R-3m Sr2NI(0001) on Pm-3m BaSnO3(100) | ML-r2SCAN+rVV10 with HSE06 band edges | valence band lineup (Sr2NI measured from BaSnO3): 0.13 eV
Ca4Al6O13 (100)/MgSn2O5 (023) (Cmcm) interface | ML-r2SCAN+rVV10 with HSE06 band edges | valence band lineup (Ca4Al6O13 measured from MgSn2O5): 0.39 eV
Sc2Se3 (001)/ZnO (11-20) interface | ML-r2SCAN+rVV10 with HSE06 band edges | valence band lineup (Sc2Se3 measured from ZnO): 1.73 eV
Cs2O (0001)/CaMg2Bi2 (0001) interface, lattice match 2 | ML-r2SCAN+rVV10 with HSE06 band edges | valence band lineup (Cs2O measured from CaMg2Bi2): 0.22 eV